Task: estimate the ML-r2SCAN result for a (130) slab of orthorhombic BaYCuTe3 in Cmcm.
Answer: ionization energy 4.21 eV

Task: estimate the ML-r²SCAN+rVV10 result for a (10-10) slab of trigonal Cs2SiP4Se4S10 in P-3.
Answer: ionization energy 5.47 eV

Task: estimate the ML-r2SCAN result for a (20-1) slab of triclinic SrBi4O8 in P-1.
Answer: ionization energy 4.60 eV

Q: What does ML-r²SCAN+rVV10 give for a (10-2) slab of monoclinic MgInSbTe2S2 in P21/m?
A: The ionization energy is 5.38 eV.

Q: What does ML-r2SCAN give for a (102) slab of monoclinic Sr3V3NiBi3O17 in P21?
A: The ionization energy is 5.72 eV.

Q: What does ML-r2SCAN give for a (011) slab of orthorhombic Ho2TeS2 in Immm (remark: 4f levels left out)?
A: The ionization energy is 5.97 eV.

Q: What does ML-r²SCAN+U give for the (110) surface of MnSiO4 in I41md?
A: The ionization energy is 7.93 eV.

Task: estimate the ML-r²SCAN+rVV10 result for the (112) surface of RaLa2CdSe5 in I4/mcm.
Answer: ionization energy 5.40 eV

Q: What does ML-r²SCAN+U give for the (10-10) surface of Cd2FeScO5 in P63/mmc?
A: The ionization energy is 5.31 eV.

Q: What does ML-r2SCAN give for the (110) surface of TiGe2O6 in P42/mnm?
A: The ionization energy is 8.03 eV.

Q: What does ML-r2SCAN give for a (2-1-11) slab of trigonal RbGa3O5 in P3?
A: The ionization energy is 5.57 eV.

Task: estimate the ML-r²SCAN+rVV10 result for a (11-20) slab of rhombohedral Rb3CaLa3Se7 in R3m.
Answer: ionization energy 4.54 eV